1. Gd<sub>3</sub>BiO<sub>3</sub> (20-1) (C2/m)/SnO<sub>2</sub> (110) (P4<sub>2</sub>/mnm) interface, lattice match 3: ML-r²SCAN+rVV10 with HSE06 band edges (remark: 4f levels left out) hole barrier from Gd<sub>3</sub>BiO<sub>3</sub> into SnO<sub>2</sub> 4.00 eV